We used a machine-learned model to estimate what the named method would give for every value below; these are not calculations or measurements. Some random noise has been added.

We report the ML-predicted r2SCAN energy of segregation (dopant at the optimal interface site minus dopant in the semiconductor) for Co at an interstitial site at the junction of Y3Ge5 and Si(111) (remark: an idealized interface) as -2.1 eV.
For interstitial Zn sitting between the Gd3Si5 film and the SiGe(110) surface (remark: an idealized interface), the segregation energy at the ML-predicted r2SCAN level of theory is -2.7 eV.
The value we adopt for the ML-predicted r2SCAN segregation energy (dopant energy at the best interface site minus that inside the semiconductor) of the Mn_i defect at the junction of Sr (fcc) and Si(111) (remark: an idealized interface) is -1.0 eV.
For a single Pt interstitial at the buried interface of NbGe2-covered Si(111) (remark: an idealized interface), ML-predicted r2SCAN gives the interfacial segregation energy (energy at the preferred interface site, taking the semiconductor interior as zero) as -2.6 eV.
In the ML-predicted r2SCAN description of one Mg atom in place of a host Si atom at an interface site in the Nb2Se (relaxed from COD 2106860)/Si(001) stack (remark: an idealized interface), the interface segregation energy is -3.2 eV.
In ML-predicted r2SCAN, the dopant segregation energy associated with an interface between amorphous ZrN0.19O1.71 and SiGe3(001) containing the Ru interstitial (remark: an idealized interface; a learned potential made the glass) is about -1.6 eV.
